# Machine-learning estimates for real and hypothetical materials

At the ML-r2SCAN + SOC level, In2SiS4 (C2/m) shows a VB spin splitting of 0.00 meV.